Wherever a method is named below, the value is a machine-learned estimate of what it would give, not a calculation or measurement. Some random noise has been added.

The binding energy (positive if they attract) (between neutral defects) that surrogate hybrid DFT (HSE06) assigns to the (Ag(Ge) + Ni(Ge)) complex in α-Ge is 0.39 eV.
The table lists the surrogate hybrid DFT (HSE06) binding energy E_b (neutral defects, positive if bound) for a complex of a substitutional gallium dopant and an interstitial oxygen atom (Ga_Ge–O_i) in germanium as 0.3 eV.
Surrogate hybrid DFT (HSE06) puts the total cluster binding energy for the vacancy-centred Zn2MgV cluster in germanium (Ge) (remark: all defects neutral) at 3.01 eV.
According to surrogate hybrid DFT (HSE06), the association energy for neutral pair from neutral constituents (positive means attraction) for an iron–hafnium defect pair (Fe_i–Hf_i) in zinc-blende SiGe (F-43m, ordered alloy) equals 1.7 eV.
If surrogate hybrid DFT (HSE06) is used for Ba on a lattice site adjacent to interstitial Cl (Ba_Si–Cl_i) in Si-I, the resulting association energy (energy cost of separating the pair) for neutral pair from neutral constituents is 2.01 eV.
The pair binding energy for neutral defects (energy released on pairing) obtained with surrogate hybrid DFT (HSE06) for Pt on Ge's site next to W on Ge's site in diamond-cubic Ge (Fd-3m) is 0.8 eV.
[surrogate hybrid DFT (HSE06)] The E_bind for neutral defects (positive = bound) for Ca on Si's site next to interstitial Ru in diamond cubic Si (Fd-3m) is 2.5 eV.
